Machine-learning estimates for known or invented materials

(112) Nb5Al8V5Fe4Pd surface (space group I4/mmm)
functional: ML-RPBE
O adsorption energy (RPBE): -2.12 eV

cadmium telluride (001)–Zr2Ga interface
functional: ML-r2SCAN meta-GGA
specific interfacial energy: 0.05 J m-2

C15H16O2 (space group P21)
functional: ML-r2SCAN+rVV10, averaged at 300 K
average effective mass of holes: 9.4 m0

lead hafnate–LaSc0.5Ga0.5O3 heterointerface, coherently strained to (001)-oriented Ca0.5Pb0.5Zr0.5Sn0.5O3
functional: an ML model of a dielectric-dependent hybrid+SOC
remark: this method failed a lab check
barrier height for holes going from PbHfO3 to LaGa0.5Sc0.5O3: 0.80 eV

KNO3 (space group R3m), neutral v_O defect, O-rich chemical potentials
functional: ML-r2SCAN meta-GGA
E_f: 1.30 eV

amorphous Ta56N28Hf16 oxide
functional: ML-r2SCAN+rVV10
remark: a learned potential made the glass
E_form: -2.83 eV atom⁻¹

(100) high-pressure cubic PdF2 surface, from the bulk band edges
functional: ML-r2SCAN meta-GGA
ionization potential: 6.62 eV

TaGaP4Ru3Rh (space group Cmcm), (131) surface
functional: ML-r2SCAN+rVV10
surface energy σ: 1.72 J m-2

(100) Dy2(SeO4)3 surface (space group Pbcn)
functional: ML-r2SCAN meta-GGA
remark: 4f levels left out
ionization potential: 8.05 eV

Au(001) on GeO2(110) (rutile structure)
functional: ML-r2SCAN+rVV10
remark: this method failed a lab check
separation work: 0.89 J m-2

CdBe2Se3 (space group Cc)
functional: ML-r2SCANh
remark: without LO-TO splitting
highest optical phonon frequency at Γ: 529 cm^-1

Fm-3m NaI(110) on P-4m2 CdZnTe2(100) [zincblende (110)]
functional: ML-r2SCAN+rVV10 with HSE06 band edges
barrier height for holes going from NaI to CdZnTe2: -1.58 eV

crystalline NbAlN2–amorphous zirconia interface
functional: ML-r2SCAN meta-GGA
remark: a learned potential made the glass
unrelaxed Wad: 3.12 J m-2

Ca2BiRuO6 (space group P21/c)
functional: ML-r2SCAN meta-GGA
remark: without LO-TO splitting
highest optical phonon frequency at Γ: 653 cm^-1

Fm-3m Co2FeAl(100) on P63mc InN(11-20)
functional: ML-r2SCAN+rVV10 with HSE06 band edges
remark: this method failed a lab check
Schottky barrier to the conduction band: -0.78 eV

(10-10) CsYThAs2P surface (space group P-3m1), from the bulk band edges
functional: ML-r2SCAN+rVV10
ionization potential: 3.54 eV